All results below come from a machine-learned surrogate that estimates what the named method would give; none is a calculation or measurement. Some random noise has been added.

At the ML-estimated HSE06 level, the binding energy for neutral pair from neutral constituents (isolated defects minus complex) for the platinum interstitial next to the manganese interstitial in cassiterite (SnO2) is 0.3 eV.
For the association energy for neutral defects (energy released on pairing) of a vacancy–La defect pair (V(Al)–La(Al)) in aluminium nitride (AlN), ML-estimated HSE06 yields 1.2 eV.
Method: ML-estimated HSE06; property: Eb (neutral pair from neutral constituents, positive if bound); structure: the Ni interstitial next to a substitutional Te impurity at the O site in ceria (CeO₂); value: -0.1 eV.
Method: ML-estimated HSE06; property: Eb for neutral pair from neutral constituents (energy released on pairing); structure: the Fe-O pair (Fe_i–O_i) in 4H-SiC; value: 2.3 eV.
ML-estimated HSE06 puts the pairing energy (neutral defects, positive if bound) for vanadium on In's site next to interstitial Zn in zinc-blende InP (F-43m) at 0.8 eV.
[ML-estimated HSE06] The Eb (positive if bound) for neutral pair from neutral constituents for a fluorine–gold defect pair (F(i)–Au(i)) in ZB indium phosphide is about 1.2 eV.
Evaluating the association energy (neutral pair from neutral constituents, energy cost of separating the pair) for a complex of a Se substitutional on O and interstitial Hf in wurtzite zinc(II) oxide (P63mc) with ML-estimated HSE06 gives -0.4 eV.
Evaluating the pair binding energy for neutral pair from neutral constituents (energy cost of separating the pair) for the (O_{i}–Sr_{Sc}) defect complex in cubic scandia with ML-estimated HSE06 gives about 0.5 eV.
Within ML-estimated HSE06, the binding energy (positive if they attract) (between neutral defects) for a nearest-neighbor C_Al–N_O pair in θ-Al2O3 (C2/m, No. 12) comes to 4.93 eV.
The ML-estimated HSE06 binding energy of the complex (positive = bound) for neutral defects for the (Vac$_{O}$ + H$_{i}$) complex in zircon-type ZrSiO$_{4}$ is 3.7 eV.
Modelling an As-site vacancy paired with Ni at the Al position in B3 aluminum arsenide with ML-estimated HSE06, one finds that the pair binding energy for neutral pair from neutral constituents (> 0 is attractive) is 1.6 eV.
Within ML-estimated HSE06, the Eb (energy cost of separating the pair) for neutral pair from neutral constituents for the F–Cu complex (F_O–Cu_i) in MgO comes to 0.5 eV.
Density functional theory with ML-estimated HSE06 puts the binding energy (positive if they attract) (between neutral defects) for interstitial C next to interstitial vanadium in α-Al2O3 (R-3c) at 5.5 eV.
For the bismuth-iron pair (Bi_{O}–Fe_{i}) in copper oxide Cu2O (Pn-3m), ML-estimated HSE06 gives the pair binding energy (neutral defects, positive if bound) as 1.4 eV.
Estimated binding energy Eb (neutral pair from neutral constituents, positive if bound) for O-site Bi paired with a vacant O site in cassiterite (tin dioxide) (ML-estimated HSE06): 1.5 eV.
Here the E$_{b}$ (neutral pair from neutral constituents, energy released on pairing) for a pair made of an Al-for-Ga substitution and a Li-for-Ga substitution in beta-Ga$_{2}$O$_{3}$ is given by ML-estimated HSE06 as 0.3 eV.
The ML-estimated HSE06 value of the binding energy (positive if they attract) (between neutral defects) for the complex formed by Mo on the Y site and the F interstitial in cubic Y2O3 is 1.97 eV.
